Approximate values: calculated results with some random noise added.

The approximate DFT (r2SCAN) number for the 3D migration barrier of vacancy-mediated silicon diffusion on the boron sublattice in zinc-blende boron nitride (F-43m, q = -2) is about 3.6 eV.
With approximate DFT (r2SCAN), the 3D migration barrier for Na migration by the interstitial mechanism in LiTaO3 (R3c, rhombohedral, charge +1) is 2.31 eV.
Approximate DFT (r2SCAN) predicts the migration barrier along [0 1 0] for Cr_i migration in θ-aluminum(III) oxide (C2/m, q = +3, unpaired electrons: 3) (remark: r2SCAN's barrier changed by +0.47 eV from the smaller supercell to the larger, so it may not be converged in the cell's size; In r2SCAN a form with the displaced host atom further from the guest, or the host further rearranged, lies up to 0.2 eV below the lowest compact form) to be 1.26 eV.
Turning to vacancy-mediated cadmium diffusion on the zinc sublattice in zinc-blende ZnTe (F-43m, q = -2), the approximate DFT (r2SCAN) 3D migration barrier amounts to 1.39 eV.
Estimated 3D migration barrier for Ag_i migration in zinc-blende cadmium(II) telluride (F-43m, q = +1) (approximate DFT (r2SCAN)): 0.06 eV.
The 3D migration barrier for S migration by the vacancy mechanism in AlAs (F-43m, zinc-blende, on As's site, paired with a vacancy of As, charge -2), according to approximate hybrid DFT (HSE06), is 2.80 eV.
As for vacancy-mediated beryllium diffusion on the gallium sublattice in β-gallium sesquioxide (C2/m, q = -4) (remark: The guest and the vacancy have formal charges of one sign, so they may repel, and be kept together only by the definition), the migration barrier along [0 0 1] with approximate hybrid DFT (HSE06) comes out at 1.5 eV.
With the approximate DFT (r2SCAN) functional, the migration barrier along [0 1 0] for Zn_i migration in β-gallium sesquioxide (C2/m, q = +2) works out to about 0.9 eV.
In approximate hybrid DFT (HSE06), the migration barrier along [1 0 0] associated with vacancy-mediated sulfur diffusion on the oxygen sublattice in polar orthorhombic hafnium(IV) oxide (Pca2_1, q = 0) (remark: At the highest saddle the closed shell isn't the lowest electronic state) is 3.0 eV.
The short answer is that the approximate hybrid DFT (HSE06) migration energy barrier E_m parallel to the (0 0 1) plane for Sn migration by the interstitial mechanism in ZnO (P63mc, wurtzite, charge +2) is 1.0 eV.
Density functional theory with approximate DFT (r2SCAN) puts the migration barrier along [1 0 0] for Hf_i migration in monoclinic zirconium(IV) oxide (P2_1/c, q = +4) at about 1.88 eV.
At the approximate DFT (r2SCAN) level, the migration energy barrier E_m parallel to the (0 0 1) plane for F migration by the interstitial mechanism in LaAlO3 (R-3c, rhombohedral, charge +1) (remark: r2SCAN's barrier changed by +0.34 eV from the smaller supercell to the larger, so it may not be converged in the cell's size; At the highest saddle the closed shell isn't the lowest electronic state) is 3.1 eV.
The approximate DFT (r2SCAN) 3D migration barrier for C migration by the interstitial mechanism in BN (F-43m, zinc-blende, charge 0) is 1.6 eV.
The table lists the approximate hybrid DFT (HSE06) migration energy barrier E_m parallel to the (1 0 -1) plane for Ge migration by the vacancy mechanism in TiO2 (I41/amd, anatase, on Ti's site, paired with a vacancy of Ti, charge -4) (remark: The r2SCAN search in 96 sites also met a path whose top is at only about 2.0 eV) as about 2.1 eV.
The approximate DFT (r2SCAN) number for the migration energy barrier E_m parallel to the (0 0 1) plane of He_i migration in ordered zinc-blende In0.5Ga0.5As (P-4m2, q = 0) is 0.10 eV.
Within approximate hybrid DFT (HSE06), the migration energy barrier E_m parallel to the (0 0 1) plane for Ta migration by the interstitial mechanism in BeO (P63mc, wurtzite, charge +2, unpaired electrons: 1) comes to 1.71 eV.
The table lists the approximate DFT (r2SCAN) 3D migration barrier for Pt migration by the interstitial mechanism in Y2O3 (Ia-3, bixbyite, charge +2) as about 0.99 eV.
According to approximate DFT (r2SCAN), the 3D migration barrier for Ru migration by the vacancy mechanism in Ag (Fm-3m, fcc, on Ag's site, paired with a vacancy of Ag) equals about 0.80 eV.
